Properties predicted by machine learning for known or invented materials

stack with a mixed oxide of holmium (75%) and gallium (25%) between amorphous SiO2 and amorphous HfO2 by ML-r²SCAN (remark: a learned potential made the glass; this method failed a lab check; the HfO2 is largely crystalline) -> threshold voltage shift -0.265 V
film of Bi(0001) on baddeleyite-type ZrO2(−111) by ML-r²SCAN+rVV10 with HSE06 band edges -> Schottky barrier to the conduction band 1.51 eV
ZrSn2O6 [Pnnm], V_{O}^{0} center, O-rich conditions by ML-r²SCAN -> formation energy 4.61 eV
Er2Si2O7 [Fd-3m] by ML-r²SCANh -> ΔHf -3.46 eV per atom
K4Rb2Si2SnO9 [Imm2] by ML-r²SCAN -> estimated energy band gap 3.79 eV
Hf12TaW3N4 [Pmn2_1] by ML-r²SCAN+rVV10 -> estimated energy band gap 0.00 eV
film of Co(0001) on CaWO4(112) by ML-r²SCAN+rVV10 with HSE06 band edges -> Schottky barrier to the conduction band 1.38 eV
(10-14)-oriented Ta4MnAl7 surface [R-3m] by ML-r²SCAN -> DFT-r2SCAN adsorption energy of atomic hydrogen -0.82 eV
R3m MoS2(0001) on P42/nmc ZrO2(100) by ML-r²SCAN+rVV10 with HSE06 band edges -> valence band discontinuity ΔEv (positive if higher in MoS2) 1.29 eV
amorphous Si–Sr–O–N (32.5 at.% Si, 6.6 at.% Sr, 39.6 at.% O and 21.3 at.% N) by an ML model of a learned potential -> mass density 2.96 g cm⁻³
Sr2AgCu3 [P3m1] by ML-r²SCAN -> Drude plasma energy ħΩ_p 4.73 eV
Nb7Pd6 [R-3m], V_{Pd}^{0} center, Pd-rich conditions by ML-r²SCAN -> formation energy 2.50 eV
1L MoSe2 supported on Cu(100) by ML-r²SCAN+rVV10 with HSE06 band edges (remark: this method failed a lab check) -> Schottky barrier to the conduction band 0.67 eV
OsW on amorphous Al2O3 with 7 O/nm² between them by ML-r²SCAN (remark: a learned potential made the glass) -> rigid work of separation 1.69 J/m²
Sc2AgSe [Cmcm], (010) surface by ML-BEEF-vdW, on RPBE's structures -> CO adsorption energy (BEEF-vdW) -0.81 eV
YWN3 [C2/c], Fe_{Y} center by an ML model of the study of a defect (r²SCAN, against HSE06's band edges) (remark: further charges may be stable) -> defect formation energy for a midgap Fermi level, minimized over the allowed atomic chemical potentials 2.99 eV
P [Cmce], dilute B_{P} center by ML-r²SCAN+rVV10 -> impurity solution energy relative to its pure element 0.88 eV
ordered CaTe0.5S0.5 [R-3m] by ML-r²SCAN+rVV10 -> effective mass of holes 0.63 m₀
junction between MgS and AlAsP (P fraction 0.375), pseudomorphic on GaAs(001) by ML-HSE06 + spin-orbit coupling (remark: this method failed a lab check) -> valence band discontinuity ΔEv (positive if higher in MgS) -2.06 eV
amorphous Si32Sb5Se63 by ML-r²SCAN (remark: a learned potential made the glass) -> static dielectric constant 6.91
film of Y(0001) on ZnWO4(010) by ML-r²SCAN+rVV10 (remark: this method failed a lab check) -> interfacial work of separation 2.77 J/m²
C10H18O2 [Ibam] by ML-r²SCAN -> r2SCAN-calculated ε_inf 2.40
(110)-oriented VReCo2B2 surface [Pmn2_1] by ML-r²SCAN -> surface energy σ 3.41 J/m²
amorphous Zr–Hf–Si–O (24.7 at.% Zr, 6.3 at.% Hf, 2.3 at.% Si and 66.7 at.% O) by ML-r²SCAN+rVV10 (remark: a learned potential made the glass) -> Young's modulus 137 GPa
Ra(CH4Bi2S)2(SCBi)2·2H2O [P-1] by ML-r²SCAN+rVV10 (remark: without LO-TO splitting) -> highest Γ-point phonon frequency 3418 1/cm
InP3 contact on Ge(110) by ML-r²SCAN -> interfacial energy γ 0.67 J/m²
SbO2 [Pbcn] by ML-G0W0 with spin-orbit coupling -> estimated energy band gap 3.79 eV
Nb5Cr2W2C9 [P-3m1] by ML-r²SCAN -> estimated energy band gap 0.00 eV
RuAsO4 [I4_1md] by ML-r²SCAN+U -> bulk modulus K 233 GPa
Y5NS5 [C2/m], V_{N}^{0} center, N-rich conditions by ML-r²SCAN -> formation energy 4.00 eV
AlAs0.375Sb0.625/AlSb on In0.9375Ga0.0625As(001) by ML-HSE06 + spin-orbit coupling (remark: this method failed a lab check) -> valence band discontinuity ΔEv (positive if higher in AlAs0.375Sb0.625) -0.22 eV
Mg2Ge [Fm-3m], V_{Mg} migration, ion charge: 2, path: the easiest by ML-HSE06 on a learned potential's paths -> migration energy ΔEm 0.52 eV